Estimated by a model fitted to DFT

crystal, symmetry, system, functional, remark, result
monoclinic ZrO2, "P21/c, no. 14", Sr–W defect pair (Sr_Zr–W_Zr), surrogate HSE, shallow levels aren't counted, transition level above valence band (-1/-2) 3.97 eV
monoclinic HfO2, P21/c, Be on Hf's site next to K on Hf's site, ML-predicted HSE, shallow levels aren't counted, transition level above valence band (0/-1) 1.06 eV
4H-SiC, "P63mc, no. 186", Se–Zn defect pair (Se_C–Zn_Si), surrogate HSE, shallow levels aren't counted, transition level above valence band (+1/0) 0.17 eV
theta-Al2O3, -, Li–P defect pair (Li_Al–P_O), ML-HSE, shallow levels aren't counted, transition level above valence band (-2/-3) 4.71 eV